Estimates, from a fitted model

Columns: ML-estimated direct band gap [electronvolts]; ML-estimated mean atomic volume [Å³]; ML-estimated bulk modulus [GPa]; ML-estimated melting point [K]; ML-estimated optical dielectric constant
Rb₂Sc₂Ge₃TeSe₈, 1.88 29 25.5 1103 6.2
cadmium pertechnetate, 3.98 16.2 24.2 808 3.79
LaMoN3, 1.91 12.9 161 1853 11.9
CaSi₀.₂₅Ge₀.₇₅SnO₅, 5.32 12.6 117 1748 3.31
SrDyAgSe3, 2.40 25 51 1508 6.6
cubic Gd₃Ni₃Sb₄ (I-43d, no. 220), 0.88 21 91 1668 20.2
Cu₀.₉Ag₀.₁In₅S₈, 1.63 22 68 1306 6.8
CsV₄N₇, 1.47 13.9 82 1518 8.7
Si₃P₃Rh, 1.79 16.4 128 1534 14.9
Sm₃Zr₁₂N₁₉, 1.74 12.7 195 2431 9.2
Eu₀.₉Au₁.₁S₃, 1.37 22 44.1 1142 9.2
Si₀.₀₂₆Ge₀.₉₆₆Sn₀.₀₀₇₂Ga₀.₀₀₀₈, 0.87 23 72 953 16.2
Co0.0558Fe0.8742O, 1.45 10.1 165 1560 6.6
CsBaAs₀.₆P₀.₄S₄, 3.21 30 21.1 1066 4.10
Rb₄BaW₃S₁₂, 2.31 29 17.1 1002 4.69
Na₀.₉₅Cs₀.₀₅S, 2.72 24 24.4 852 3.43
ZnErCuSe₃, 2.04 22 55 1355 7.2
Zn₁₀In₆S₁₉, 1.86 22 63 1333 6.4
ErSnI₅, 2.28 41 14.1 818 5.6
La₁.₀₄Bi₀.₉₆S₃, 1.32 25 60 1428 10.6
LaSeCl, 2.76 26 62 1585 5.9
SrSi1.98N0.02 (P4132), 0.06 23 62 1383 17.3
Ba₀.₄₆Sr₀.₅₄TiO₃, 3.74 12.3 147 2030 5.4
CaZn₃Ti₄O₁₂, 3.84 10.4 198 1752 5.4